Neither calculated nor measured, every value below is a machine-learned model's estimate of what the named method would find. Some random noise has been added.

The ML-predicted r2SCAN number for the relaxed adhesion energy (work per area to split the interface, minimized over which surface keeps the impurity) of Sb (0001) in contact with B-terminated ScB2 (11-21) across an interface containing an amount of F equivalent to 2.00 ML (remark: not checked against measurements) is about 0.15 J/m^2.
In ML-predicted r2SCAN, the relaxed work of separation (cost per unit area of detaching the film, with the impurity on the more favourable face) associated with an interface holding H at a coverage of 0.18 ML between Al (111) and SrF2 (110) (remark: not checked against measurements) is 0.6 J/m^2.
This section concerns the Y (0001)/Ta-terminated Ta2B (001) interface with C at a coverage of 1 ML (remark: this method has passed no lab check, and failed one on pairs that react), whose relaxed work of separation (cost per unit area of detaching the film, with the impurity on the more favourable face) in ML-predicted r2SCAN+rVV10 is 4.5 J/m^2.
With the ML-predicted r2SCAN functional, the work of separation (relaxed, with the impurity staying on whichever surface gives the lower energy) for TiN (001) in contact with RuSi (110) across an interface containing 0.58 ML of Mg (remark: not checked against measurements) works out to 0.9 J/m^2.
When Au (001)/α-cristobalite-type SiO2 (101) with 8.2e14 H atoms per square centimetre between film and substrate (remark: this method failed a lab check: a work of adhesion's change between two substrates) is treated with ML-predicted r2SCAN+rVV10, the work of adhesion (energy per area to part the interface into relaxed surfaces, leaving the impurity where the energy is lower) is about 0.2 J/m^2.
What does ML-predicted r2SCAN give for the work of separation after relaxation of the Ni (001)/rutile-type TiO2 (110) junction incorporating 1.3e15 atoms/cm² of O (remark: not checked against measurements)? 0.35 J/m^2.
Checked the ML-predicted r2SCAN+rVV10 relaxed separation energy per unit area for VB (111) coated with Sc (0001), with Cl at 1/3 monolayer coverage at the boundary (remark: this method has passed no lab check, and failed one on pairs that react) and got 2.78 J/m^2.
The ML-predicted r2SCAN value of the relaxed interfacial work of separation for Rh (111) bonded to TiSi (110) with a sheet density of 9.0e14 Ti atoms per cm² in between (remark: not checked against measurements) is 2.88 J/m^2.
Here the work of adhesion (energy per area to part the interface into relaxed surfaces, leaving the impurity where the energy is lower) for the Au (001)/TaC (001) interface after the addition of 1.3e15 O atoms per square centimetre (remark: this method has passed no lab check, and failed one on pairs that react) is given by ML-predicted r2SCAN+rVV10 as 0.82 J/m^2.
Property: interfacial work of separation (both surfaces relaxed, impurity retained by the one that binds it more strongly); system: the Ag (111)/Mo-terminated Mo3Si (001) boundary decorated with a sheet density of 9.8e14 F atoms per cm² (remark: not checked against measurements); ML-predicted r2SCAN value: about 0.56 J/m^2.
The ML-predicted r2SCAN+rVV10 data give the film-substrate work of separation (including relaxation, with the impurity remaining on the surface where it is more stable) for Mo (110) on PtSi (111) with O at 2/3 monolayer coverage where the two meet (remark: this method has passed no lab check, and failed one on pairs that react) as about 2.1 J/m^2.
Result for Pt (001) on WO3 (010) with an amount of F equivalent to 0.62 ML trapped beneath the film (remark: not checked against measurements), ML-predicted r2SCAN level, work of separation (relaxed separated slabs minus the joined interface, per unit area, with the impurity on its preferred side): 0.7 J/m^2.
The work of separation (relaxed, with the impurity staying on whichever surface gives the lower energy) that ML-predicted r2SCAN assigns to Cu3Au (111) in contact with Al-terminated Ti2AlN (0001) across an interface containing a sheet density of 5.0e14 O atoms per cm² (remark: not checked against measurements) is 1.96 J/m^2.
Applied to HfGeO4 (001) covered first with B at a coverage of 1/3 ML and then with Cu (111) (remark: this method failed a lab check: a work of adhesion's change between two substrates), ML-predicted r2SCAN+rVV10 gives the relaxed work of separation (impurity left on the energetically preferred surface) as 1.3 J/m^2.
If you need the relaxed separation energy per unit area for the interface between Pt (001) and RuO2 (101) containing 5.5e14 O atoms per square centimetre (remark: this method has passed no lab check, and failed one on pairs that react), ML-predicted r2SCAN+rVV10 gives about 2.06 J/m^2.
